ML-r²SCAN+rVV10 gives SrAgP(10-10) [P6$_{3}$/mmc] covered by V$_{2}$AlC(0001) [P6$_{3}$/mmc] (remark: this method failed a lab check) a work of separation of 2.47 J/m².